Neural-network predictions for possibly hypothetical materials (not simulated directly).

Formula; Symmetry; System; Theory; Remark; ε(+1/0) − E_v [eV]
cesium zinc telluride (Cs2ZnTe2); Ibam, No. 72; antisite Te on the Zn sublattice (TeZn); ML-r2SCAN+rVV10 with HSE06 band edges; further charges may be stable; 0.56
KO7Si2SrY; P21/c, No. 14; missing Sr atom (VSr); ML-HSE06; further charges may be stable; 0.35
F2Ge2Ho3LiO8; C2/c, No. 15; S substituting for F (SF); ML-r2SCAN with HSE06 band edges; "further charges may be stable; 4f levels left out"; 2.62
strontium vanadium oxide (SrV2O6); C2/m, No. 12; Co substituting for Sr (Co_{Sr}); ML-r2SCAN with HSE06 band edges; further charges may be stable; 1.66
yttrium palladium antimonide (YPdSb); F-43m, No. 216; S substituting for Sb (SSb); ML-DD-RSH-CAM; further charges may be stable; 0.34
CsO3Sb; Fd-3m, No. 227; missing Cs atom (VCs); ML-HSE06; further charges may be stable; 0.44
lutetium vanadium oxide (LuVO4); I41/amd, No. 141; Zr substituting for Lu (Zr_{Lu}); ML-DD-RSH-CAM; further charges may be stable; 4.30
titanium oxide (TiO2); I41/amd, No. 141; H interstitial (H_{i}); ML-HSE06; further charges may be stable; 3.68
GaN4PZn2; I-4, No. 82; Y substituting for Zn (YZn); ML-r2SCAN with HSE06 band edges; further charges may be stable; 3.88
AlSSbZn; R3m, No. 160; Hf substituting for Al (HfAl); ML-DD-RSH-CAM; further charges may be stable; 1.07
InNO2Zn2; Cmc21, No. 36; H interstitial (H_{i}); ML-r2SCAN with HSE06 band edges; further charges may be stable; 1.66
zinc titanium oxide (Zn2TiO4); P4122, No. 91; Zn self-interstitial (Zn_{i}); ML-r2SCAN with HSE06 band edges; further charges may be stable; 3.65
yttrium copper selenide (YCuSe2); C2/m, No. 12; Mg substituting for Y (MgY); ML-r2SCAN with HSE06 band edges; further charges may be stable; 0.01
silver magnesium vanadium oxide (AgMgVO4); Pnma, No. 62; C substituting for O (C_{O}); ML-HSE06; further charges may be stable; 1.69
gallium telluride (GaTe); C2/m, No. 12; Ga self-interstitial (Ga_{i}); ML-r2SCAN+rVV10 with HSE06 band edges; further charges may be stable; 1.21
Tl3VS4; P-43m; interstitial Tl; ML-DD-RSH-CAM; further charges may be stable; 1.88